Estimates, from a fitted model

LiScIr2O6 sample notes — ML-estimated refractive index should be 2.31.